Rough figures, taken from calculations and perturbed at random.

Checked the approximate r2SCAN GB segregation free energy for the Ru(Rh) alloy at 900 K and got -0.22 eV.
For the B–Zr complex (B_Si–Zr_Si) in low quartz (silicon(IV) oxide), the approximate HSE06 association energy for neutral defects (positive = bound) is 0.96 eV.
The entry for a vertical PbO/Sb₂Te₂Se heterostructure of monolayers (remark: this method failed a lab check: barrier for holes) records the approximate r2SCAN+rVV10 with HSE06 band edges ΔEv (Sb₂Te₂Se relative to PbO) as 0.3 eV.
Within approximate HSE06, the association energy for neutral defects (positive = bound) for La on Ca's site next to Y on Ca's site in CaF2 (Fm-3m) (remark: the host may rearrange around La_Ca–Y_Ca(0)) comes to about 1.29 eV.
The predicted ΔEc (KLaO₂ relative to ScAlN₂) for KLaO₂ (10-14)/ScAlN₂ (010) [wurtzite (10-10)], using approximate r2SCAN+rVV10 with HSE06 band edges, is about -1.15 eV.
What does approximate HSE06 give for the metastable (0/-1) charge transition level above the VBM of the C–Mg complex (C_N–Mg_Ga) in wurtzite gallium mononitride (P6₃mc)? about 0.2 eV.
[approximate r2SCAN+rVV10 with HSE06 band edges] The barrier height ΦBn for Ga (001) on top of ε-GaSe (0001) (remark: this method failed a lab check: a barrier's change between two metals on one substrate) is about 0.49 eV.
Question: For substitutional Bi on the N site at the AlN/GaN(0001) interface (2D concentration of 0.71×10¹⁴ atoms per cm²), what is the dopant energy at the interface relative to that in bulk AlN in approximate r2SCAN? Answer: -1.78 eV.
In this work, the association energy for neutral defects (positive = bound) for the Sn–F complex (Sn_Ge–Fᵢ) in diamond-cubic germanium (Fd-3m) at the approximate HSE06 level is 0.11 eV.
Based on approximate r2SCAN (VASP, relaxed), the segregation energy relative to the bulk for As for Ge in plane 3 (site 5, with 2 Ge and 2 Si as neighbours) at a contact of amorphous Ti0.50(Si,Ge)0.50 on Si0.5Ge0.5, wide sample 7 is estimated at about -1.0 eV.
Entry for GaP (100)/tetragonal ZrO₂ (100): approximate r2SCAN+rVV10 with HSE06 band edges ΔEv (GaP relative to ZrO₂) = 3.5 eV.
